Estimates from a network trained on simulations for possibly hypothetical materials

ML-r2SCAN predicts that amorphous Fe60B30Zr10 (remark: a learned potential made the glass; the modulus is about 15% above a fully relaxed glass's) has a Young's modulus of 181 GPa.

ML-r2SCAN with hybrid band edges gives amorphous Hf0.9Sr0.1O1.63P0.18 on 4H-SiC (remark: a learned potential made the glass; this method failed a lab check) a conduction band offset (insulator relative to the semiconductor) of 0.91 eV.

ML-r2SCAN+rVV10 gives the MnFCl homobilayer (remark: this method failed a lab check) a separation energy per unit area of 0.239 J/m².

ML-HSE06 predicts that the (010) surface of BO2 (C2/c) (from the bulk band edges) has a valence band maximum below the vacuum level of 9.51 eV.

ML-r2SCAN gives Pt2Ga3 on AlGaSb2(110) an interface energy per unit area of 0.48 J/m².

ML-r2SCAN gives Au₅La₃ (Fdd2, No. 43) a predicted electronic band gap of 0.00 eV.

ML-r2SCAN, quasi-harmonic to first order gives Be2BAsN4 (I-4) a direction-averaged linear expansion coefficient αL(300 K) computed with the r2SCAN functional of 3.4 ppm/K.

ML-r2SCAN+U gives TiBiO4 (Cm) (at 300 K) an isotope-pure lattice thermal conductivity (LTC) of 3.02 W/(m K).

ML-r2SCAN+D3 gives amorphous Ge33Sb15Te52 (remark: a learned potential made the glass) a predicted Eg (without band tails) of 0.95 eV.

ML-r2SCAN+rVV10 predicts that Sn₂Al₃Ti₂BO₁₂ (C2/m, No. 12) has a G of 44.2 GPa.

ML-r2SCAN+U predicts that the (130) surface of Rh2TeO6 (Pnnm) (from the bulk band edges) has a valence band maximum below the vacuum level of 6.44 eV.

ML-HSE06+D3 gives disilicon tritelluride (P1, No. 1) a predicted electronic band gap of 2.13 eV.